Estimates for ideal, clean interfaces

We ran ML-predicted r2SCAN+rVV10 on NdB3O6(10-1) on top of ZrOS(100) and found that its work of separation is 1.43 J/m^2.
When YPt2(100) on top of GdTaO4(001) is calculated with ML-predicted r2SCAN+rVV10 (remark: this method failed a lab check: work of separation), the work of separation is 1.54 J/m^2.